Neural-network predictions for known or invented materials (not calculations)

## orthorhombic BaSr2Ce6Fe3S15 in Pnma
ML-r2SCAN and PBEsol+U results
static dielectric constant: 22.4

## Al(111) on WO3(010) (monoclinic tungsten trioxide structure)
ML-r2SCAN+rVV10 with HSE06 band edges results
electron barrier: -0.11 eV

## tetragonal CsAuI2Cl in I4/mmm, (110) slab, from the bulk band edges
ML-HSE06 hybrid DFT results
ionization potential: 6.03 eV

## amorphous Al2O3–SiO2–CaO (55 mol% Al2O3, 29.5 mol% SiO2, 15.5 mol% CaO)
ML-r2SCAN+rVV10 results
remark: a learned potential made the glass
formation energy: -3.19 eV/atom

## hexagonal ScAlZn2Sb2Te2 in P63, (20-21) slab
an ML model of the study of adsorption in HSE06+D4 (starting from r2SCAN+rVV10's structures) results
adsorption energy of CO by HSE06+D4: -0.83 eV

## Sc3In on BeTe(110)
ML-r2SCAN meta-GGA results
interface energy: -0.65 J/m²

## amorphous Ge23Sb14Si9Se54
an ML model of a learned potential results
density: 4.44 g/cm³

## RbTe2O5 in P-42m
ML-r2SCAN meta-GGA results
predicted band gap: 2.04 eV